Surrogate-model predictions

Formula & Case & Functional & Remark & Position of the +3/+1 level above the VBM [eV] \\
\hline
baddeleyite (ZrO2) & W_Zr substitutional defect immediately neighbouring As substituting for O & ML-estimated HSE06 & shallow levels aren't counted & 1.87 \\